Estimates for ideal, clean interfaces

Q: What does estimated r2SCAN+rVV10 give for MgTe (11-20) on a ZnAs2 (100) substrate?
A: The work of separation is 0.8 J/m².

Task: estimate the estimated r2SCAN+rVV10 result for LaS (100) on an Y2Si2O7 (110) substrate (remark: this method failed a lab check: work of separation).
Answer: work of separation 0.84 J/m²

Task: estimate the estimated r2SCAN+rVV10 result for Pm-3m HoRh(110) on I41/a SrWO4(101) (remark: this method failed a lab check: work of separation).
Answer: work of separation 1.04 J/m²

Q: What does estimated r2SCAN+rVV10 give for HgIn (11-20) on an In (110) substrate?
A: The work of separation is 1.02 J/m².